# Approximate values from a learned model for real and hypothetical materials (not first-principles results)

Compound  Space group  Functional  Predicted band gap [eV]
Ga₃AsTe₃  No. 160  ML-DD-RSH-CAM with spin-orbit coupling  0.74